These calculated values have been blurred a little, so none is exact

{"formula": "HfZrO4", "sg": "Pc", "case": "Cr migration by the interstitial mechanism, ordered ferroelectric, charge 0, unpaired electrons: 2", "xc": "approximate HSE06", "remark": "If the spin changes on the way, to 4 unpaired electrons, the barrier in r2SCAN could be as low as 1.94 eV; If the spin changes on the way, to 4 unpaired electrons, the barrier in HSE06 could be as low as 1.79 eV", "[1 0 0] migration barrier [eV]": 1.78}
{"formula": "orthorhombic Si2N2O (disilicon dinitride oxide)", "sg": "Cmc2_1, orthorhombic", "case": "P interstitial migration, orthorhombic, q=+1", "xc": "approximate r2SCAN", "[0 0 1] migration barrier [eV]": 1.04}
{"formula": "tetragonal HfSiO4 (hafnium silicate)", "sg": "I4_1/amd, tetragonal", "case": "K interstitial migration, zircon-type, q=+1", "xc": "approximate r2SCAN", "[0 0 1] migration barrier [eV]": 0.9}
{"formula": "InP", "sg": "F-43m", "case": "Al migration by the interstitial mechanism, zinc-blende, charge +3", "xc": "approximate r2SCAN", "migration barrier in all three dimensions [eV]": 1.71}
{"formula": "cubic Ge (germanium)", "sg": "Fd-3m, cubic", "case": "vanadium interstitial migration, diamond-cubic, q=+2, unpaired electrons: 3", "xc": "approximate r2SCAN", "migration barrier in all three dimensions [eV]": 1.41}
{"formula": "GeO2", "sg": "P42/mnm", "case": "S migration by the vacancy mechanism, rutile, on O's site, paired with a vacancy of O, charge 0", "xc": "approximate r2SCAN", "migration barrier in all three dimensions [eV]": 3.39}